Machine-learning estimates, not calculations

Calculations on Sb on Si's site next to a vacancy of Si in 4H-SiC [P63mc] with estimated HSE06 hybrid DFT yield a binding energy (positive if they attract) (Fermi level at mid-gap) of 0.76 eV.

Calculations on the In_Hf-Be_i complex in ferroelectric orthorhombic hafnium oxide with surrogate HSE06 hybrid DFT yield a binding energy (positive if they attract) (In_Hf(-1) + Be_i(0) → In_Hf–Be_i(-1)) of 0.25 eV.

Calculations on the Fe_Ga-Y_Ga complex in gallium nitride (GaN) with ML-HSE06 hybrid DFT yield a binding energy (positive if they attract) (Fe_Ga(0) + Y_Ga(0) → Fe_Ga–Y_Ga(0)) of 0.07 eV.